These calculated values have been blurred a little, so none is exact.

Question: For bismuth occupying the arsenic site at the boundary between the In$_{0.5}$Al$_{0.5}$As layer and the underlying In$_{0.5}$Ga$_{0.5}$As(001) (2D concentration of 0.72×10¹⁴ atoms per cm²), what is the energy to transfer the dopant from the In$_{0.5}$Ga$_{0.5}$As interior to the interface in approximate r²SCAN? Answer: -0.03 eV.
The approximate r²SCAN energy to transfer the dopant from the GaAs interior to the interface for B replacing Al or Ga at the interface of Al$_{0.25}$Ga$_{0.75}$As grown on GaAs(001) (2D concentration of 0.78×10¹⁴ atoms per cm²) is about -0.05 eV.
With the approximate HSE06 functional, the energy to transfer the dopant from the Si$_{0.5}$Ge$_{0.5}$ interior to the interface for substitutional Pb on Ge or Si sites at the Si$_{0.5}$Ge$_{0.5}$/Si(110) interface (2D concentration of 1.19×10¹⁴ atoms per cm²) (remark: the alloy is an ordered stand-in) works out to -0.10 eV.
For the Ge/Si(001) heterostructure with an interfacial Ge or Si atom replaced by Pb (2D concentration of 0.84×10¹⁴ atoms per cm²), we find the approximate r²SCAN E(impurity at interface) − E(impurity in bulk Si) to be -0.1 eV.
Method: approximate HSE06; property: E(impurity at interface) − E(impurity in bulk Si); structure: interstitial Li at the Ge/Si(111) interface (2D concentration of 1.95×10¹⁴ atoms per cm²); value: 0.15 eV.
Approximate r²SCAN | substitutional As on Ge or Si sites at the Si$_{0.75}$Ge$_{0.25}$/Si(001) interface (2D concentration of 1.69×10¹⁴ atoms per cm²) (remark: the alloy is an ordered stand-in) | E(impurity at interface) − E(impurity in bulk Si) | 0.04 eV
Based on approximate r²SCAN, the energy to transfer the dopant from the GaAs interior to the interface for selenium occupying the arsenic site at the boundary between the Al$_{0.5}$Ga$_{0.5}$As layer and the underlying GaAs(001) (2D concentration of 1.56×10¹⁴ atoms per cm²) is estimated at -0.1 eV.
